Predictions of a model fitted to DFT for materials that may not exist (not calculations)

1. RuAl (110)/single-layer PtTe2 contact: ML-r²SCAN+rVV10 with HSE06 band edges (remark: this method failed a lab check) electron barrier 0.96 eV
2. monolayer HfS2 on Rh(111): ML-r²SCAN+rVV10 with HSE06 band edges (remark: this method failed a lab check) electron barrier 0.55 eV
3. Cd (0001)/single-layer BiOI contact: ML-r²SCAN+rVV10 with HSE06 band edges (remark: this method failed a lab check) electron barrier -0.49 eV
4. monolayer PbI2 on Hf(10-10): ML-r²SCAN+rVV10 with HSE06 band edges (remark: this method failed a lab check) electron barrier 0.94 eV
5. monolayer PbI2 on Re(10-10): ML-r²SCAN+rVV10 with HSE06 band edges (remark: this method failed a lab check) electron barrier -0.14 eV
6. Mo (110)/single-layer WSi2N4 contact: ML-r²SCAN+rVV10 with HSE06 band edges (remark: this method failed a lab check) electron barrier 0.34 eV
7. monolayer HfSe2 on Nb(110): ML-r²SCAN+rVV10 with HSE06 band edges (remark: this method failed a lab check) electron barrier 0.23 eV
8. As (01-12)/single-layer BiOI contact: ML-r²SCAN+rVV10 with HSE06 band edges (remark: this method failed a lab check) electron barrier -0.21 eV
9. monolayer arsenene on ZrN(100): ML-r²SCAN+rVV10 with HSE06 band edges (remark: this method failed a lab check) electron barrier 0.31 eV
10. monolayer InSe on NiSi2(110): ML-r²SCAN+rVV10 with HSE06 band edges (remark: this method failed a lab check) electron barrier 0.52 eV
11. Ag (111)/single-layer GeSe contact: ML-r²SCAN+rVV10 with HSE06 band edges (remark: this method failed a lab check) electron barrier 0.84 eV
12. monolayer Bi2Te3 on Ir(100): ML-r²SCAN+rVV10 with HSE06 band edges (remark: this method failed a lab check) electron barrier -0.50 eV